ML estimates for real and hypothetical materials (not calculations).

Ba₅In₄Te₄S₇ (Imm2) by ML-r2SCAN+rVV10 → dE_g/dP 31 meV/GPa
Al₄ThS₈ (F4̄3m) by ML-DFT (r2SCAN) → dE_g/dP 0 meV/GPa
Li₃BeAl₇P₄Se₇ (P2) by ML-DFT (r2SCAN) → dE_g/dP -34 meV/GPa
CsTl₂CdCo₃F₁₂ (P4₂/mnm) by ML-r2SCAN+U → dE_g/dP 3 meV/GPa
K₂SnO₂(NH₂)₂ (P2₁/c) by ML-DFT (r2SCAN) → dE_g/dP 111 meV/GPa
Ca₅HgGe₂O₁₁ (P2₁2₁2₁) by ML-DFT (r2SCAN) → dE_g/dP 8 meV/GPa
C₃H₂CuN₇ (P1̄) by ML-r2SCAN+rVV10 → dE_g/dP -29 meV/GPa
Bi₂O₂(SO₃) (P1) by ML-DFT (r2SCAN) → dE_g/dP -18 meV/GPa
LaSc₂V₂Zn₃O₁₂ (P1̄) by ML-r2SCAN+U → dE_g/dP -9 meV/GPa
Ni2(m-dobdc) (C₈H₂Ni₂O₆) by ML-DFT (r2SCAN) → dE_g/dP -20 meV/GPa
Na₄Al₃Ge₃O₁₂I (P4̄3n) by ML-DFT (r2SCAN) → dE_g/dP 81 meV/GPa
Y₃GaTe₆ (Cmc2₁) by ML-DFT (r2SCAN) → dE_g/dP -51 meV/GPa
CuSrMn3O8 (Cm) by ML-r2SCAN+U → dE_g/dP 1 meV/GPa
Ba₂HgBi₃P₃O₁₅ (P1̄) by ML-DFT (r2SCAN) → dE_g/dP 21 meV/GPa
Ba₄Ga₇CoO₁₆ (P2₁) by ML-DFT (r2SCAN) → dE_g/dP 4 meV/GPa
Y₉Sc₃Rh₄N₁₆ (P2/c) by ML-DFT (r2SCAN) → dE_g/dP -7 meV/GPa
C₁₂H₈AgN₅S₂ (P1̄) by ML-r2SCAN+rVV10 → dE_g/dP -72 meV/GPa
LuHf3ScSn3Bi2Pt5 (P-1) by ML-DFT (r2SCAN) → dE_g/dP 9 meV/GPa
Si₂Se₃ (P3̄) by ML-r2SCAN+rVV10 → dE_g/dP -189 meV/GPa
KBaGeNbO6 (F-43m) by ML-DFT (r2SCAN) → dE_g/dP 23 meV/GPa
BePbTeO₆ (P3̄1c) by ML-DFT (r2SCAN) → dE_g/dP 40 meV/GPa
NaBa₂IO₆ (P2₁/c) by ML-DFT (r2SCAN) → dE_g/dP 69 meV/GPa
SrSb₄Te₇ (P3̄m1) by ML-r2SCAN+rVV10 → dE_g/dP -126 meV/GPa
Al₂GaF₉ (P3̄m1) by ML-r2SCAN+U → dE_g/dP 68 meV/GPa
SrCoAs₂O₇ (P1̄) by ML-r2SCAN+U → dE_g/dP 10 meV/GPa
PtGeOS₂ (C2/m) by ML-r2SCAN+rVV10 → dE_g/dP -62 meV/GPa
SrAg₂TiSe₃Te (P1) by ML-r2SCAN+rVV10 → dE_g/dP -63 meV/GPa
CaRhF5 (C2/c) by ML-DFT (r2SCAN) → dE_g/dP 23 meV/GPa
RbBaSbO₄ (Pnma) by ML-DFT (r2SCAN) → dE_g/dP 46 meV/GPa
CrCdSnO6 (P42nm) by ML-r2SCAN+U → dE_g/dP 9 meV/GPa
C7H11MnN5Te7 (P-1) by ML-r2SCAN+rVV10 → dE_g/dP -129 meV/GPa